According to ML-r2SCAN+rVV10 with HSE06 band edges, the TiSb2(110) [I4/mcm]/MoO3(100) [Pnma] interface (remark: this method failed a lab check) has an n-type Schottky barrier height of 0.2 eV.
According to ML-r2SCAN+rVV10 with HSE06 band edges, the LaGa2(0001) [P6/mmm]/CdTe(111)B [F-43m] interface (remark: this method failed a lab check) has an n-type Schottky barrier height of 0.1 eV.
According to ML-r2SCAN+rVV10 with HSE06 band edges, R-3m Bi(0001) on Fd-3m ZnGa2O4(110) (remark: this method failed a lab check) has an n-type Schottky barrier height of 0.7 eV.
According to ML-r2SCAN+rVV10 with HSE06 band edges, the ZrSi2(010) [Cmcm]/ZrGeO4(001) [I41/a] interface (remark: this method failed a lab check) has an n-type Schottky barrier height of 1.1 eV.
According to ML-r2SCAN+rVV10 with HSE06 band edges, the ScAl3(100) [Pm-3m]/AlInAs2(100) [P-4m2] [zincblende (110)] interface (remark: this method failed a lab check) has an n-type Schottky barrier height of 0.5 eV.
According to ML-r2SCAN+rVV10 with HSE06 band edges, the Sr2Nb5O9(001) [P4/mmm]/Mg2SiO4(101) [Pnma] interface (remark: this method failed a lab check) has an n-type Schottky barrier height of 2.5 eV.
According to ML-r2SCAN+rVV10 with HSE06 band edges, P41212 Ti5Si4(001) on P4/mmm K2PtCl4(111) (remark: this method failed a lab check) has an n-type Schottky barrier height of 0.7 eV.
At the ML-r2SCAN+rVV10 with HSE06 band edges level, Pnnm CrB4(100) on Pmc21 AlInN2(100) [wurtzite (11-20)] (remark: this method failed a lab check) shows an n-type Schottky barrier height of 0.4 eV.
According to ML-r2SCAN+rVV10 with HSE06 band edges, the NbSe2(0001) [P63/mmc]/HfZrO4(001) [P21] [ferroelectric hafnia (100)] interface (remark: this method failed a lab check) has an n-type Schottky barrier height of 3.0 eV.
At the ML-r2SCAN+rVV10 with HSE06 band edges level, the Ti3InN(110) [Pm-3m]/LaRhO3(110) [Pnma] interface (remark: this method failed a lab check) shows an n-type Schottky barrier height of 0.7 eV.
According to ML-r2SCAN+rVV10 with HSE06 band edges, the Lu(0001) [P63/mmc]/BaHfN2(001) [P4/nmm] interface (remark: this method failed a lab check) has an n-type Schottky barrier height of 0.1 eV.
At the ML-r2SCAN+rVV10 with HSE06 band edges level, the TbAs(100) [Fm-3m]/BaZrN2(001) [P4/nmm] interface (remark: this method failed a lab check; 4f levels left out) shows an n-type Schottky barrier height of 0.6 eV.
According to ML-r2SCAN+rVV10 with HSE06 band edges, the Pt(100) [Fm-3m]/BeSiN2(100) [Pna21] interface (remark: this method failed a lab check) has an n-type Schottky barrier height of 4.1 eV.
According to ML-r2SCAN+rVV10 with HSE06 band edges, the HfB12(100) [Fm-3m]/Ba3TiS5(001) [I4/mcm] interface (remark: this method failed a lab check) has an n-type Schottky barrier height of 0.6 eV.
According to ML-r2SCAN+rVV10 with HSE06 band edges, P-3m1 Ag2F(01-11) on Fdd2 Au2O3(010) (remark: this method failed a lab check) has an n-type Schottky barrier height of 1.4 eV.
According to ML-r2SCAN+rVV10 with HSE06 band edges, Cmcm LaRh(010) on Fm-3m GeTe(100) (remark: this method failed a lab check) has an n-type Schottky barrier height of 0.3 eV.
At the ML-r2SCAN+rVV10 with HSE06 band edges level, I4/mcm Co2B(110) on C2/m Al2O3(100) (remark: this method failed a lab check) shows an n-type Schottky barrier height of 2.3 eV.
At the ML-r2SCAN+rVV10 with HSE06 band edges level, the Zr2Si(211) [I4/mcm]/CdCN2(01-12) [R-3m] interface (remark: this method failed a lab check) shows an n-type Schottky barrier height of 1.6 eV.
According to ML-r2SCAN+rVV10 with HSE06 band edges, the AuSn(10-10) [P63/mmc]/SrZrO3(001) [Pnma] interface (remark: this method failed a lab check) has an n-type Schottky barrier height of 1.4 eV.
According to ML-r2SCAN+rVV10 with HSE06 band edges, the Fe2B(101) [I4/mcm]/Gd2O3(110) [Ia-3] interface (remark: this method failed a lab check; 4f levels left out) has an n-type Schottky barrier height of 1.7 eV.
According to ML-r2SCAN+rVV10 with HSE06 band edges, the ScAs(100) [Fm-3m]/AlInP2(100) [P-4m2] [zincblende (110)] interface (remark: this method failed a lab check) has an n-type Schottky barrier height of 1.1 eV.
According to ML-r2SCAN+rVV10 with HSE06 band edges, the Ti2AlN(0001) [P63/mmc]/CaS(100) [Fm-3m] interface, lattice match 2 (remark: this method failed a lab check) has an n-type Schottky barrier height of 0.1 eV.
At the ML-r2SCAN+rVV10 with HSE06 band edges level, the ZrH2(101) [I4/mmm]/CaSe(100) [Fm-3m] interface (remark: this method failed a lab check) shows an n-type Schottky barrier height of 0.7 eV.
At the ML-r2SCAN+rVV10 with HSE06 band edges level, P42/mnm RuO2(100) on P63/mmc LiO(0001) (remark: this method failed a lab check) shows an n-type Schottky barrier height of 3.6 eV.
At the ML-r2SCAN+rVV10 with HSE06 band edges level, Pnma Co2Si(001) on P63/mmc MoTe2(0001) (remark: this method failed a lab check) shows an n-type Schottky barrier height of 0.4 eV.
According to ML-r2SCAN+rVV10 with HSE06 band edges, P4/mmm FePt(100) on C2/c Bi2Ti4O11(201) (remark: this method failed a lab check) has an n-type Schottky barrier height of 0.5 eV.
According to ML-r2SCAN+rVV10 with HSE06 band edges, the Nb5Si3(110) [I4/mcm]/SrTiO3(100) [Pm-3m] interface (remark: this method failed a lab check) has an n-type Schottky barrier height of 0.2 eV.
According to ML-r2SCAN+rVV10 with HSE06 band edges, Pa-3 CuS2(110) on F-43m TbNiSb(110) (remark: this method failed a lab check; 4f levels left out) has an n-type Schottky barrier height of 0.3 eV.
At the ML-r2SCAN+rVV10 with HSE06 band edges level, the Co(100) [Fm-3m]/GaSe(0001) [P63/mmc] interface (remark: this method failed a lab check) shows an n-type Schottky barrier height of 0.5 eV.
According to ML-r2SCAN+rVV10 with HSE06 band edges, the Pt2B(0001) [P63/mmc]/CuGaO2(01-12) [R-3m] interface (remark: this method failed a lab check) has an n-type Schottky barrier height of 1.1 eV.
At the ML-r2SCAN+rVV10 with HSE06 band edges level, the ZrB12(100) [Fm-3m]/MoS2(0001) [R3m] interface (remark: this method failed a lab check) shows an n-type Schottky barrier height of 0.5 eV.
At the ML-r2SCAN+rVV10 with HSE06 band edges level, the Ta3Al2C(110) [P4132]/Sr2Ta2O7(010) [Cmcm] interface (remark: this method failed a lab check) shows an n-type Schottky barrier height of 0.0 eV.